Values estimated by a neural network for real and hypothetical materials (not simulated directly)

Calculations on the cubic ZnS(111)A/tetragonal CuGaSe2(101) interface with ML-r²SCAN+rVV10 with HSE06 band edges yield a valence band offset Ev(ZnS) − Ev(CuGaSe2) of -1.1 eV.